Hf5Si3 on AlGaN2 (10-10) was studied in ML-r2SCAN, where its γ_int equals 0.70 J m⁻².
CuTe on F-terminated diamond (110) was studied in ML-r2SCAN, where its γ_int equals -4.12 J m⁻².
Y5Sn3 on GaN(000-1) was studied in ML-r2SCAN, where its γ_int equals 0.63 J m⁻².
Within ML-r2SCAN, ZrSi on ZnO(0001) is found to have a γ_int of -2.32 J m⁻².
Within ML-r2SCAN, Pt2Ga3 on Si (111), with N segregation is found to have a γ_int of 0.19 J m⁻².
Within ML-r2SCAN, VPd2 on Ga2AsP (001) is found to have a γ_int of 0.30 J m⁻².
Within ML-r2SCAN, Pt2Ga3 on GaN (0001) is found to have a γ_int of 1.44 J m⁻².
Within ML-r2SCAN, PdH on CdSe (0001) is found to have a γ_int of 0.29 J m⁻².
TiAl3 on 3C-SiC (110) was studied in ML-r2SCAN, where its γ_int equals 2.31 J m⁻².
Pt3In on Si (100), with Se segregation was studied in ML-r2SCAN, where its γ_int equals -0.89 J m⁻².
Within ML-r2SCAN, Pd5In3 on β-Ga2O3 (001) is found to have a γ_int of 1.54 J m⁻².
Within ML-r2SCAN, AuGa2 on InAs (110) is found to have a γ_int of 0.55 J m⁻².
La2Ni3 on InP (100) was studied in ML-r2SCAN, where its γ_int equals -2.14 J m⁻².
BaGe on GaAs (110) was studied in ML-r2SCAN, where its γ_int equals -0.29 J m⁻².
Within ML-r2SCAN, PtTe on ZnO (0001) is found to have a γ_int of 1.03 J m⁻².
Mo3Si on 4H-SiC (000-1) was studied in ML-r2SCAN, where its γ_int equals 2.21 J m⁻².
YGa on AlP(110) was studied in ML-r2SCAN, where its γ_int equals -0.37 J m⁻².
Within ML-r2SCAN, Ta2Ni on AlGaN2 (10-10) is found to have a γ_int of 1.21 J m⁻².
TiAl2 on InGaAs2 (110) was studied in ML-r2SCAN, where its γ_int equals 0.94 J m⁻².
Within ML-r2SCAN, Nb2AlC on AlAs(110) is found to have a γ_int of 0.91 J m⁻².
Within ML-r2SCAN, Ta5B6 on CdTe(001) is found to have a γ_int of 1.75 J m⁻².
Within ML-r2SCAN, YB12 on InGaP2 (001) is found to have a γ_int of 1.27 J m⁻².
VRh on H-terminated diamond(110) was studied in ML-r2SCAN, where its γ_int equals 1.28 J m⁻².
Within ML-r2SCAN, Ta5As4 on Si (100) is found to have a γ_int of 1.28 J m⁻².
WNi4 on GaP (110) was studied in ML-r2SCAN, where its γ_int equals 0.57 J m⁻².
YAg on Si(111), with segregated Cl was studied in ML-r2SCAN, where its γ_int equals -0.91 J m⁻².
Within ML-r2SCAN, YGa2 on ZnSe (001) is found to have a γ_int of -0.46 J m⁻².
HfGa3 on Si (100) was studied in ML-r2SCAN, where its γ_int equals 1.05 J m⁻².
Within ML-r2SCAN, Cr3Ge on Ge(111) is found to have a γ_int of 1.63 J m⁻².
Au3In on ZnTe(001) was studied in ML-r2SCAN, where its γ_int equals 0.42 J m⁻².
PtZn on 6H-SiC (0001) was studied in ML-r2SCAN, where its γ_int equals 1.22 J m⁻².
ZrIr3 on BeTe (001) was studied in ML-r2SCAN, where its γ_int equals 0.87 J m⁻².